Formula & System & Functional & Change in net magnetic moment per vacancy [Bohr magnetons] \\
\hline
eta-Co₂Mo₄C & neutral C vacancy defect (VC) & ML-DFT (r2SCAN) & 0.030 \\